Estimates from a network trained on simulations for known or invented materials (not first-principles results).

[ML-r²SCAN] Li2MnN4H8 (Pna21): logarithmic derivative of the magnetic moment with respect to volume = 0.09
[ML-r²SCAN] Fe8RuLa2 (P4/mmm): logarithmic derivative of the magnetic moment with respect to volume = 0.66
[ML-r²SCAN] Sn10Mn10Ta6Hf4C5 (Fmmm): logarithmic derivative of the magnetic moment with respect to volume = 1.44
[ML-r²SCAN] Cu2InTi2ScCa (Fm-3m): logarithmic derivative of the magnetic moment with respect to volume = 1.26
[ML-r²SCAN] Tm3Ta14Co7Si3Ir9 (F-43m) (remark: 4f moments left out): logarithmic derivative of the magnetic moment with respect to volume = 2.51
[ML-r²SCAN] ScNiGa2 (Cmcm): logarithmic derivative of the magnetic moment with respect to volume = 0.47
[ML-r2SCAN+rVV10] NiScSe2 (P21/c): logarithmic derivative of the magnetic moment with respect to volume = 1.02
[ML-r²SCAN] PdCo3LaN (P6/mmm): logarithmic derivative of the magnetic moment with respect to volume = 1.00
[ML-r2SCAN+U] Mn2Te3O8 (P42/m): logarithmic derivative of the magnetic moment with respect to volume = 0.05
[ML-r2SCAN+U] NiFeBi2O6 (R-3): logarithmic derivative of the magnetic moment with respect to volume = 0.16
[ML-r2SCAN+U] VTlF4 (Cmmm): logarithmic derivative of the magnetic moment with respect to volume = 0.03
[ML-r²SCAN] CoErAs2 (P4/nmm) (remark: 4f moments left out): logarithmic derivative of the magnetic moment with respect to volume = 2.38